Crystal	Space group	Theory	Result
Hf$_2$Co$_3$Rh	#65	ML-r²SCAN	N(E$_F$) including spin-orbit coupling 0.37 per eV per atom
In0.125Ga0.875P/In0.375Al0.3125Ga0.3125P on GaAs0.3125P0.6875(001)	-	ML-HSE06 + spin-orbit coupling	predicted energy gap of In$_{0.125}$Ga$_{0.875}$P 2.2 eV